## Sc₆Mg₂O (Fm-3m)
ML-r2SCAN results
plasma energy: 2.03 eV

## Fe₉Os₁₂Ru₄Rh₃ (P-6m2)
ML-r2SCAN results
plasma energy: 3.07 eV

## Sc₃AgMg₂ (P4/mmm)
ML-r2SCAN results
plasma energy: 3.68 eV

## YMnCoGe₂ (I-4m2)
ML-r2SCAN results
plasma energy: 2.26 eV

## Ni2Zn2Sn (C2)
ML-r2SCAN results
plasma energy: 4.89 eV

## S₅InTi₂ (I4/mcm)
ML-r2SCAN results
plasma energy: 1.38 eV

## Ca₃LaSb₈Pd₁₂ (P2/m)
ML-r2SCAN results
plasma energy: 3.47 eV

## AlZn₃Au₄ (I4/mmm)
ML-r2SCAN results
plasma energy: 8.56 eV

## Ti₃Ag₂Al (P4/mmm)
ML-r2SCAN results
plasma energy: 3.74 eV

## Ba₂Ac₄Ti₃Ga₆Sn₁₁ (C2/m)
ML-r2SCAN results
plasma energy: 2.28 eV

## Sm₂RhGe₂ (P2/c)
ML-r2SCAN results
plasma energy: 2.42 eV

## F₂Sm₃Ag₄ (P2₁/c)
ML-r2SCAN results
plasma energy: 2.60 eV

## Mg₄SiSc (Amm2)
ML-r2SCAN results
plasma energy: 3.96 eV

## Ba₅InIrN₁₃ (Amm2)
ML-r2SCAN+rVV10 results
plasma energy: 0.99 eV

## Sn₃Bi₃Pt₄ (R-3)
ML-r2SCAN results
plasma energy: 3.50 eV

## Pt₂TiSe₆ (C2/m)
ML-r2SCAN+rVV10 results
plasma energy: 0.95 eV

## ordered Hf₀.₅Ti₀.₅Nb₃ (Cmmm)
ML-r2SCAN results
plasma energy: 5.81 eV

## Y₁₅Co₃Ag₁₁Au (P4/nmm)
ML-r2SCAN, from the Fermi surface results
average Drude plasma frequency: 3.54 eV

## BaMg₆Pd₄ (P-6m2)
ML-r2SCAN results
plasma energy: 4.36 eV

## ScSb₆Ru₉Au₂ (C2/m)
ML-r2SCAN results
plasma energy: 2.71 eV

## SAg₆B₂ (P4/mmm)
ML-r2SCAN results
plasma energy: 4.51 eV

## UZrB₄ (Pbam)
ML-r2SCAN results
plasma energy: 2.14 eV

## Mg₂Ni₂Ga (C2/c)
ML-r2SCAN results
plasma energy: 3.86 eV

## PRh₂ (Cmcm)
ML-r2SCAN, from the Fermi surface results
average Drude plasma frequency: 4.10 eV

## Hf₁₃Os₃Te₈ (Pmm2)
ML-r2SCAN+rVV10, from the Fermi surface results
average Drude plasma frequency: 2.20 eV

## MgCr₃Pd₁₂ (P4/mmm)
ML-r2SCAN results
plasma energy: 3.45 eV

## Zr₂Pt₉Cu (P4/mmm)
ML-r2SCAN results
plasma energy: 3.98 eV

## La₈Pd₃Se (R-3m)
ML-r2SCAN+rVV10 results
plasma energy: 2.25 eV

## Er5Sb4Te (Immm)
ML-r2SCAN+rVV10 results
plasma energy: 3.28 eV

## Zr3Ta2Si6Pd13Pt15 (Imma)
ML-r2SCAN results
plasma energy: 2.48 eV

## Co3In3Sb (C2/m)
ML-r2SCAN results
plasma energy: 2.48 eV

## Ag₂SbTe (Amm2)
ML-r2SCAN results
plasma energy: 5.53 eV